{"formula": "SmCuO2", "sg": "R-3m", "xc": "ML-HSE06", "remark": "4f levels left out", "predicted band-gap energy [eV]": 3.88}
{"formula": "AgErF4", "sg": "P4/mmm", "xc": "ML-G₀W₀@HSE06 with spin-orbit coupling", "remark": "4f levels left out", "predicted band-gap energy [eV]": 6.83}